According to ML-DFT-r2SCAN, the (001) surface of TaMo2N [P4/nmm] has a surface energy σ of 1.60 J/m².